ML-DFT-HSE06 gives Si on the P site in P<sub>4</sub>PtO<sub>6</sub>F<sub>12</sub> (P-1, triclinic) (remark: further charges may be stable) an acceptor ionization energy (0/-1) of 1.45 eV. ML-r²SCAN with HSE06 band edges predicts that Nb on the Ti site in Y<sub>2</sub>TiO<sub>5</sub> (yttrium titanium oxide) (Pnma, orthorhombic) (remark: further charges may be stable) has an acceptor ionization energy (0/-1) of 4.90 eV. ML-r²SCAN with HSE06 band edges predicts that an Al_Sn center in Cd2Sb4SiSn (I-4, No. 82) (remark: further charges may be stable) has an acceptor ionization energy (0/-1) of 0.01 eV. ML-DFT-HSE06 predicts that Zn on the Al site in CuZn<sub>2</sub>AlO<sub>4</sub> (copper zinc aluminum oxide) (P6<sub>3</sub>, hexagonal) (remark: further charges may be stable) has an acceptor ionization energy (0/-1) of 0.53 eV. ML-r²SCAN with HSE06 band edges gives B on the Ca site in Ca<sub>3</sub>B<sub>2</sub>P<sub>4</sub> (C2/c, monoclinic) (remark: further charges may be stable) an acceptor ionization energy (0/-1) of 1.07 eV. ML-DFT-HSE06 gives N on S's site in SiSeS (P21/c) (remark: further charges may be stable) an acceptor ionization energy (0/-1) of 0.98 eV. ML-r²SCAN with HSE06 band edges gives F on the O site in Ca<sub>2</sub>Pt<sub>3</sub>O<sub>8</sub> (calcium platinum oxide) (R-3m, rhombohedral) (remark: further charges may be stable) an acceptor ionization energy (0/-1) of 1.91 eV. ML-DFT-HSE06 gives N on the O site in Ba<sub>3</sub>CaSn<sub>2</sub>O<sub>6</sub> (barium calcium tin oxide) (P-3m1, trigonal) (remark: further charges may be stable) an acceptor ionization energy (0/-1) of 1.08 eV. ML-r²SCAN with HSE06 band edges gives Mg on the Y site in yttrium disilicate (P2<sub>1</sub>/c, monoclinic) (remark: further charges may be stable) an acceptor ionization energy (0/-1) of 1.65 eV. ML-r²SCAN+rVV10 with HSE06 band edges predicts that Mg on the La site in La<sub>2</sub>CuGaSe<sub>5</sub> (lanthanum copper gallium selenide) (Cmc2<sub>1</sub>, orthorhombic) (remark: further charges may be stable) has an acceptor ionization energy (0/-1) of 0.17 eV. ML-r²SCAN+rVV10 with HSE06 band edges gives interstitial H in ScInSe<sub>2</sub> (scandium indium selenide) (R3m, rhombohedral) (remark: further charges may be stable) an acceptor ionization energy (0/-1) of 0.00 eV. ML-r²SCAN with HSE06 band edges predicts that Pd on the Y site in YLiTeS (P2<sub>1</sub>/c, monoclinic) (remark: further charges may be stable) has an acceptor ionization energy (0/-1) of 0.55 eV. ML-r²SCAN with HSE06 band edges predicts that Ga on the K site in CsKNa<sub>6</sub>Ag<sub>4</sub>As<sub>4</sub> (P1, triclinic) (remark: further charges may be stable) has an acceptor ionization energy (0/-1) of 1.28 eV. ML-DFT-HSE06 gives interstitial H in Ag2InGaS4 (I-4) (remark: further charges may be stable) an acceptor ionization energy (0/-1) of 1.79 eV. ML-DD-RSH-CAM gives a vacancy on the P sublattice in K<sub>4</sub>P<sub>21</sub>I (Cmcm, orthorhombic) (remark: further charges may be stable) an acceptor ionization energy (0/-1) of 1.33 eV. ML-r²SCAN+rVV10 with HSE06 band edges predicts that N on Se's site in Cu2CdSnTeSe3 (Cm) (remark: further charges may be stable) has an acceptor ionization energy (0/-1) of 0.02 eV.